Rough figures, taken from calculations and perturbed at random

According to approximate HSE06, Ar migration by the interstitial mechanism in BeO (space group P63mc) (wurtzite, charge 0) has an Em (3D) of 1.28 eV.
According to approximate HSE06, gallium hopping between interstitial positions in zinc-blende InP (space group F-43m) (charge state +1) has an Em (3D) of 0.84 eV.
At the approximate r2SCAN level, ruthenium hopping between interstitial positions in zinc-blende BN (space group F-43m) (charge state +1, unpaired electrons: 1) shows an Em (3D) of 2.12 eV.
According to approximate HSE06, arsenic hopping between interstitial positions in ordered ferroelectric HfZrO4 (space group Pc) (charge state -1) has an E_mig along [0 0 1] of 0.56 eV.
At the approximate r2SCAN level, arsenic hopping between interstitial positions in bixbyite Y2O3 (space group Ia-3) (charge state +3) shows an Em (3D) of 2.01 eV.
According to approximate HSE06, Ar migration by the interstitial mechanism in SrTiO3 (space group I4/mcm) (tetragonal, charge 0) has a 2D migration barrier in the (1 -1 0) plane of 0.78 eV.
At the approximate r2SCAN level, calcium hopping between interstitial positions in zinc-blende CdTe (space group F-43m) (charge state +2) shows an Em (3D) of 1.62 eV.
At the approximate r2SCAN level, nickel hopping between interstitial positions in rhombohedral LiTaO3 (space group R3c) (charge state +2, unpaired electrons: 2) shows a 2D migration barrier in the (0 0 1) plane of 1.9 eV.